Estimates, from a fitted model

For each compound: ML-estimated atomic volume [Å³/atom]; ML-estimated modulus of compression [GPa]; ML-estimated thermal conductivity [W/(cm K)]; ML-estimated highest phonon frequency [cm-1]; ML-estimated Young's modulus [GPa]
Ba₂MoNaO₆ = 14.58 87 0.0207 802 117
S₂SeZn₃ (No. 71) = 19.79 71 0.0329 301 87
MoO₇Sb₂Sr = 16.03 39.3 0.0147 907 59
BiI₅Na₂O₁₅ = 15.56 33.3 0.0085 802 44.4
Cs2CaSiO4 = 18.63 55 0.0112 932 59
Mg2PdSn2O8 = 11.36 152 0.054 703 193
AgLu₃S₅ (No. 12) = 22.6 73 0.0191 322 77
Pd₅Sb₅Sm₉ = 25.4 75 0.063 166 82